Machine-learning estimates, not calculations

Crystal & Symmetry & System & Functional & Remark & Result \\
\hline
ferroelectric orthorhombic HfO2 & - & Sr on Hf's site next to interstitial K & ML-predicted HSE06 & - & charge-conserving binding energy for Sr_Hf(+1) + K_i(+1) → Sr_Hf–K_i(+2) 0.26 eV \\
Hf0.5Zr0.5O2 in hafnia's polar orthorhombic form, with Hf and Zr in alternate (001) planes & - & nearest-neighbor pair of a Na atom occupying a Zr site and Ga in place of one Hf atom & ML-HSE06 & shallow levels aren't counted & thermodynamic charge transition level (-2/-4) from the valence band 1.98 eV \\
wurtzite GaN & - & Be at a Ga site next to a Cl atom at an interstitial site & ML-HSE06 & shallow levels aren't counted & +1/0 level relative to the VBM 0.13 eV \\
ZnTe & F-43m & He(i) in the 0 charge state, zinc-blende & ML-HSE06 & - & energy barrier for diffusion (excluding formation) 0.61 eV \\